According to ML-r2SCAN+U+rVV10, Mn3H13V7O17(0 0 1) surface (P1, #1) has a surface energy per unit area of 0.43 J m-2.
At the ML-DFT (r2SCAN) level, LuPd4Al (C2/c) shows a G of 43.9 GPa.
At the ML-DFT (r2SCAN) level, Y2NiSi2 (C2/m, #12) shows a bulk elastic modulus of 103 GPa.
At the ML-DFT (r2SCAN) level, Er3Si5/CdSe (10-10) shows a specific interfacial energy of -0.73 J m-2.
According to ML-r2SCAN+rVV10, K3TlNp2Te6 (C2/m, #12) has a formation energy per atom of -1.14 eV/atom.
At the ML-DFT (r2SCAN) level, a FeRu gate on a-ZrO2 (remark: a learned potential made the glass; this method failed a lab check) shows a metal gate effective work function of 4.41 eV.
According to ML-r2SCANh, YSbO4 (P-31c, #163) has an ion-clamped dielectric constant of 3.64.
At the ML model of the study of adsorption in HSE06 (starting from r2SCAN's structures) level, the (111) surface of VCoNi14 (Amm2) shows a HSE06 ΔE_ads(O) of -0.70 eV.
At the ML-r2SCAN+rVV10 with HSE06 band edges level, the Bi (0001)–BaWO4 (001) interface shows an n-type SBH of 2.36 eV.
According to ML-r2SCAN+U, the Co–Zn exchange defect in zinc cobaltite (I4_1/amd, #141) (charge: 0) has a formation energy of a close antisite pair of 1.03 eV.
According to ML-r2SCAN+rVV10, amorphous Sn29.2B8.7O43.5N18.6 (remark: a learned potential made the glass) has a mass density (ρ) of 5.81 g/cm³.
According to ML-HSE06 with spin–orbit coupling, In0.25Ga0.75As0.6875Sb0.3125/InxAl1−xAs (x = 0.5625) (substrate: InP(001)) (remark: this method failed a lab check) has a ΔEc (In0.5625Al0.4375As relative to In0.25Ga0.75As0.6875Sb0.3125) of 0.22 eV.
According to ML-DFT (r2SCAN), Hf2B2As (R-3m, #166) has a G of 147 GPa.
At the ML-DD-RSH-CAM level, a Mg_Cu center in Cu2Ga2SeS3 (C2, #5) (remark: further charges may be stable) shows an ε(+1/0) − Ev of 2.47 eV.
At the ML-r2SCAN with HSE06's shift level, amorphous Al15.9B10.5P9.7O63.9 (remark: a learned potential made the glass; this method failed a lab check) shows an estimated Tauc optical gap of 7.17 eV.
According to ML-DD-RSH-CAM, Li on Mg's site in MgGa2Se4 (R-3m) (remark: further charges may be stable) has an ε(+1/0) − Ev of 0.25 eV.
According to ML-r2SCAN+rVV10 with HSE06 band edges, the Im-3m Fe (100)/Cmc2_1 Zn2PN3 (100) interface (remark: this method failed a lab check) has an n-type SBH of 1.86 eV.
According to ML-r2SCAN with hybrid band edges, amorphous Nd0.6Y0.4O1.5 on 4H-SiC (remark: a learned potential made the glass; this method failed a lab check; 4f levels left out) has a ΔEc (Nd0.6Y0.4O1.5 relative to 4H-SiC) of -0.19 eV.
According to ML-r2SCAN+rVV10, BaGeP2 (I-42d, #122) has a valence-band hole effective mass of 0.40 m_e.
According to ML-DD-r2SCANH with spin-orbit coupling, IrCdTlH6 (P312, #149) has an estimated band gap of 2.76 eV.
At the ML-hybrid DFT (HSE06) level, a Ti_Al center in CNAS (Ca3Al3NbSi2O14) (remark: further charges may be stable) shows an ε(+1/0) − Ev of 4.44 eV.
According to ML-DFT (r2SCAN), MgIn2Sn2Sb2(02-21) surface (R-3m, #166) has a vacuum work function of 4.31 eV.
At the ML-DFT-PBEsol level, MoCrRu4ZnAl (P4/mmm, #123) shows a formation energy per atom of -0.21 eV/atom.
According to ML-r2SCAN with HSE06 band edges, a V_Sr center in Sr2Si2H7 (P-3, #147) (remark: further charges may be stable) has an ε(+1/0) − Ev of 0.47 eV.